| Compound | Space group | System | Method | Surface energy [J/m2] |
|---|---|---|---|---|
| rhombohedral LuGa2WRu4 | R-3m | (01-12) surface | ML-r²SCAN | 2.24 |